Approximate values from a learned model (not calculations)

Ba(110)/SrF2(111) (fluorite structure)
functional: ML-r2SCAN+rVV10
remark: this method failed a lab check
interfacial cleavage energy: 0.4 J m-2